formula & space group & system & functional & remark & result \\
\hline
BaF$_{6}$InMo & #147 & - & ML-r2SCAN+U and HSE06 & - & optical dielectric constant 2.87 \\
Ru(10$\bar{1}$1)/monolayer InSe & - & - & ML-r2SCAN+rVV10 & - & work of adhesion W$_{adh}$ for rigid separation 3.56 J/m2 \\
O$_{5}$Sc$_{2}$Sn & #14 & - & ML-r²SCAN & - & m$_{e}$* 0.62 m_e \\
GaNb$_{3}$(210) & #223 & - & ML-r²SCAN & - & surface energy γ 2.11 J/m2 \\
Cl$_{5}$Cs$_{2}$IPb$_{2}$ & #38 & - & ML-r2SCAN+rVV10 & - & bulk modulus K 20.6 GPa \\
GaP channel with an a-Ti$_{0.8}$Be$_{0.2}$O$_{1.8}$ dielectric & - & - & ML-r2SCAN with hybrid band edges & a learned potential made the glass; this method failed a lab check & conduction band offset (barrier for electrons) 0.16 eV \\
AsS$_{3}$Se$_{2}$Ta$_{6}$ & #166 & - & ML-r²SCAN & - & estimated VBM–CBM gap 0.00 eV \\
Ga2Si2O7 & P21/c & Cr on Ga's site & ML-r2SCAN with HSE06 band edges & further charges may be stable & (0/−) charge transition level above the VBM 5.47 eV \\